Machine-learning estimates for materials that may not exist

[ML-r2SCAN+rVV10] BiCaSe3 in C2/m, 300 K: isotopically pure lattice thermal conductivity = 1.33 W/(m K)
[ML-DFT (r2SCAN)] Ca3Al2O6 in R-3c: formation energy = -3.24 eV per atom
[ML-r2SCAN with HSE06 band edges] Hf/Ge(100) interface (remark: this method failed a lab check): electron barrier = 0.40 eV
[ML-DFT (r2SCAN)] scheelite-type ErVO4: electronic permittivity = 4.73
[an ML model of a dielectric-dependent hybrid + SOC] Pb0.5Ca0.5HfO3–Pb0.5Sr0.5HfO3 heterointerface, (001) orientation, at the in-plane lattice constant of KTa0.25Nb0.75O3 (remark: this method failed a lab check): hole barrier from the first layer into the second = 0.28 eV
[ML-DFT (r2SCAN)] ZrNb2In3Fe6Tc4 in Immm: plasma frequency = 2.22 eV
[ML-r2SCAN+rVV10 with HSE06 band edges] Pt(110) contact to 1L phosphorene (remark: this method failed a lab check): electron barrier = 0.42 eV
[ML-r2SCAN+rVV10] Pd(111)–C-terminated W2C(110) interface (remark: this method failed a lab check): work of separation = 3.54 J/m²
[ML-DFT (r2SCAN)] Mg2Zr5Mn2Cu in P4/mmm: predicted band gap = 0.00 eV
[ML-HSE06 + SOC] ZnSe0.125S0.875–Al0.25In0.75P heterointerface, (110) orientation, at the in-plane lattice constant of Zn0.6875Cd0.3125S (remark: this method failed a lab check): electron barrier from the first layer into the second = -0.21 eV
[ML-DFT (r2SCAN)] Mg2AlFeRh2O8 in C2/c: bulk modulus = 189 GPa
[ML-DFT (r2SCAN)] Zr13Re2 in Pm-3m: formation energy = 0.01 eV per atom
[ML-r2SCAN+D3] germanium-arsenic-selenium-sulfur glass (7 at.% Ge, 34 at.% As, 38 at.% Se and 21 at.% S) (remark: a learned potential made the glass): formation energy = -0.07 eV/atom
[ML-r2SCAN+rVV10] MoCuZn2 (1 0 1) in P4/mmm: work function = 4.42 eV
[ML-DFT (r2SCAN)] crystalline W3Lu/amorphous ZrO2 interface, with 4.5 interfacial O atoms per nm² (remark: a learned potential made the glass): unrelaxed work of separation = 4.08 J/m²
[ML-DFT (r2SCAN)] CaPtO3 in R-3c: predicted band gap = 0.84 eV
[ML-r2SCAN with HSE06 band edges] ZrB12/Ge(100) interface (remark: this method failed a lab check): electron barrier = 0.50 eV
[ML-DFT (r2SCAN)] CsCuHfSe3 in Cmcm: static dielectric constant = 39.9
[ML-hybrid DFT (HSE06)] amorphous As91Al9 oxide (remark: a learned potential made the glass): predicted gap with tail states = 4.44 eV
[ML-PBEsol + SOC] MgTi2Pd14Pt7 in C2/c: resistivity at 300 K = 40.7 μΩ cm
[ML-DFT (r2SCAN)] NiBe2 (0001) in R3m: work function = 4.79 eV
[ML-r2SCAN with HSE06's shift] amorphous Si63Al28Zr9 oxide (remark: a learned potential made the glass; this method failed a lab check): predicted Tauc gap = 5.86 eV
[ML-r2SCAN on a learned potential's paths] KBaPrWO6 in F-43m, migration of the Ba interstitial, ion charge: 2, path: the easiest: migration barrier = 0.57 eV
[an ML model of a dielectric-dependent hybrid + SOC] LaScO3–SrSn0.75Zr0.25O3 heterointerface, (001) orientation, at the in-plane lattice constant of YInO3 (remark: this method failed a lab check): electron barrier from the first layer into the second = -1.34 eV
[ML-DD-RSH-CAM] SiP2O7 in C2/c, interstitial P (remark: further charges may be stable): transition level above valence band (0/-1) = 6.86 eV
[ML-DFT (r2SCAN)] body-centered cubic Mg, dilute Al impurity: heat of solution from its element = 0.04 eV
[ML-r2SCAN+rVV10] BL SiAs (remark: this method failed a lab check): work of separation = 0.257 J/m²
[ML-r2SCAN+U] AgCrF4 in I41md: predicted band gap = 2.35 eV
[ML-r2SCAN+rVV10 with HSE06 band edges] Au(111)–ZnAl2O4(001) interface: electron barrier = 3.19 eV
[ML-DFT (r2SCAN)] RaSr2TeO6 in R-3: hole mass = 3.12 m_e
[an ML model of the study of a defect (r2SCAN+rVV10, against HSE06's band edges)] MgZn2As2 in Pc, interstitial Cu (remark: further charges may be stable): defect's formation energy in mid-gap, under the growth that favours it = 1.17 eV
[ML-r2SCAN with HSE06's shift] gallium-arsenic-selenium glass (18 at.% Ga, 16 at.% As and 66 at.% Se) (remark: a learned potential made the glass; this method failed a lab check): predicted Tauc gap = 1.49 eV